Estimates, from a fitted model

Columns: ML-estimated static dielectric constant; ML-estimated atomic volume Ω [Å³]; ML-estimated thermal conductivity [W/(cm K)]; ML-estimated enthalpy of formation ΔH_f [eV atom⁻¹]; ML-estimated band-gap energy [electron volts]
Ba2CoGe2Se7 11, 28.4, 0.009, -1.07, 1.76
Co2S3 14, 14.78, 0.077, -0.53, 0.52
YbGdO3 21, 13.88, 0.037, -3.77, 4.27
Li2NiTiO4 (Fm-3m) 16, 8.99, 0.039, -2.46, 2.71
AgMnPNa2O5 9, 12.72, 0.014, -2.09, 3.19
Hf0.2Sn0.8O2 14, 11.88, 0.24, -2.35, 4.15
BY15O24 13, 14.19, 0.050, -3.87, 5.90
Ca0.64Sr0.36MnO3 37, 10.70, 0.024, -2.56, 1.47
MgTa2Se6 35, 22.8, 0.030, -0.97, 0.59
Tm2Be2S5 15, 18.62, 0.023, -1.81, 2.88
Y2Cu3O6 12, 12.15, 0.046, -2.26, 1.73
F 2.8, 15.15, 0.023, -0.22, 6.13
ZnGeO3 (R-3c) 15, 9.78, 0.075, -1.92, 4.69
Ti0.97V1.03O3 22, 10.08, 0.065, -2.92, 0.22
K2SrV4S12 10, 23.3, 0.011, -1.14, 1.29
Ba0.72Ca0.28ZrO3 50, 14.30, 0.031, -3.68, 4.97
Te0.25Sn0.75Cl3 6.7, 30.8, 0.0059, -0.99, 3.11
Mg2NdNbO6 20, 11.77, 0.025, -3.24, 4.07
MgCr1.69Ga0.31Se4 11, 21.9, 0.026, -0.93, 1.38
SrGeWO6 17, 13.41, 0.034, -2.47, 3.77
Nd2NiAs4IrO16 10, 13.25, 0.025, -1.95, 2.72
TaTiGaO6 36, 10.78, 0.039, -2.88, 3.48
Cl3Br 3.7, 28.9, 0.011, -0.15, 2.70
ZnGe0.03Si0.97Sb2 (I-42d) 14, 27.1, 0.10, -0.05, 1.09